Machine-learning estimates, not calculations

{"formula": "cuprite Cu2O", "case": "Ca on Cu's site next to interstitial N", "xc": "surrogate HSE06", "binding energy with pair and constituents neutral [eV]": 2.23}
{"formula": "bulk 2H-WSe2", "case": "Ag_W substitutional defect with H at an interstitial site as its nearest neighbour", "xc": "estimated HSE06", "fixed-charge binding energy (q = 0) [eV]": 0.84}
{"formula": "wurtzite ZnO", "case": "Na at a site normally held by Zn next to one Cl atom in an interstitial position", "xc": "ML-estimated HSE06", "association energy for Na_Zn(-1) + Cl_i(+1) → Na_Zn–Cl_i(0) [eV]": 0.92}
{"formula": "C", "sg": "Fd-3m", "case": "Sn_C-N_i complex", "xc": "ML-HSE06", "charge-conserving binding energy for Sn_C(0) + N_i(+1) → Sn_C–N_i(+1) [eV]": 1.13}